{"compound": "Ag2BaGeS4", "space_group": "#121", "method": "ML-r2SCAN+rVV10", "mean electron mass [m_e]": 0.247}
{"compound": "Cd2Cl2HgO2", "space_group": "#12", "method": "ML-HSE06 with spin-orbit coupling where it matters, over all directions", "mean electron mass [m_e]": 0.34}
{"compound": "Cu2SiSe3", "space_group": "Cc", "method": "ML-DFT (r2SCAN)", "mean electron mass [m_e]": 0.135}
{"compound": "CaCl4Mn", "space_group": "#169", "method": "ML-r2SCAN+U", "mean electron mass [m_e]": 5.0}
{"compound": "Ba2Nb2O9Sn", "space_group": "#15", "method": "ML-DFT (r2SCAN)", "mean electron mass [m_e]": 1.86}
{"compound": "CaNiO2", "space_group": "#15", "method": "ML-r2SCAN+U", "mean electron mass [m_e]": 3.1}
{"compound": "CdGeTe2", "space_group": "P3m1", "method": "ML-r2SCAN+rVV10", "mean electron mass [m_e]": 0.270}
{"compound": "SbClOF8", "space_group": "Cc", "method": "ML-r2SCAN+rVV10", "mean electron mass [m_e]": 11.9}
{"compound": "C10H14Pt4Se2", "space_group": "#14", "method": "ML-r2SCAN+rVV10", "mean electron mass [m_e]": 1.28}
{"compound": "CuO6PtSr3", "space_group": "#167", "method": "ML-DFT (r2SCAN)", "mean electron mass [m_e]": 16.5}
{"compound": "RaGeH6", "space_group": "R-3m", "method": "ML-DFT (r2SCAN)", "mean electron mass [m_e]": 0.32}
{"compound": "Rb4Te7V2", "space_group": "#12", "method": "ML-r2SCAN+rVV10", "mean electron mass [m_e]": 1.89}